# Predictions of a model fitted to DFT for real and hypothetical materials (not calculations)

Calculations on the Al-Mn-Co compound Al₃Mn₂Co (space group P4/mmm, tetragonal) with ML-r2SCAN yield a spin polarization P of the electric current of 10 %.
Calculations on the Zr-Mn compound Zr₂Mn (space group I4/mmm, tetragonal) with ML-r2SCAN yield a spin polarization P of the electric current of 15 %.
Calculations on V₅Ga₂Co₃Si₅Rh₅ (space group I-4m2, tetragonal) with ML-r2SCAN yield a spin polarization P of the electric current of 19 %.
With ML-r2SCAN, we obtain for Hf7CrBC3N4 (space group R-3m) a spin polarization P of the electric current of -9 %.
Calculations on CoZn7 (space group Fm-3m) with ML-r2SCAN yield a spin polarization P of the electric current of 50 %.
With ML-r2SCAN, we obtain for BaNi2Ir (space group R3m) a spin polarization P of the electric current of 38 %.
With ML-r2SCAN, we obtain for scandium manganese nitride (Sc₃Mn₃N) (space group P2/m, monoclinic) a spin polarization P of the electric current of 12 %.
With ML-r2SCAN, we obtain for the Gd-Au-Bi compound Gd₅Au₂Bi (space group I4/mcm, tetragonal) a spin polarization P of the electric current of 2 %.
Calculations on the Y-Ru-Ni compound Y₈RuNi₂ (space group P6₃22, hexagonal) with ML-r2SCAN yield a spin polarization P of the electric current of 0 %.
Calculations on Ti7Cu3Ni16Pt3 (space group I4/mmm) with ML-r2SCAN yield a spin polarization P of the electric current of 6 %.
Calculations on manganese iron platinum oxide (MnFe₂Pt₂₄O₆) (space group P2/m, monoclinic) with ML-r2SCAN yield a spin polarization P of the electric current of 5 %.
Calculations on the Ni-Ti-Au compound Ni₆TiAu₅ (space group Immm, orthorhombic) with ML-r2SCAN yield a spin polarization P of the electric current of 18 %.
With ML-r2SCAN, we obtain for Mn₆GaCu₃Sn₄Au₁₆ (space group Pm, monoclinic) a spin polarization P of the electric current of 28 %.
Calculations on TaCuAl2 (space group P4/mmm) with ML-r2SCAN yield a spin polarization P of the electric current of -2 %.
Calculations on the Ti-Co-Rh compound Ti₃CoRh₂ (space group P4/mmm, tetragonal) with ML-r2SCAN yield a spin polarization P of the electric current of 8 %.
Calculations on Y2CrGa2Ir (space group R-3m) with ML-r2SCAN yield a spin polarization P of the electric current of 6 %.